Estimates, from a fitted model

For each compound: ML-estimated atomic volume [Å³ per atom]; ML-estimated Young modulus [GPa]
EuMgCu₅ | 16.3 91
SrSn(SiO₃)₃ (P-6c2, hexagonal) | 13.2 147
LuTaNb (Im-3m, cubic) | 21 91
Al₂Cl₃ | 26 18.6
Co₀.₉₉Mn₀.₀₁Sb₃ | 23 148
Na₂P₂CoO₇ | 12.4 62
K₄Zr₃Te₁₄ | 34 32.8
Li₂CaS₂O₈ | 12.2 61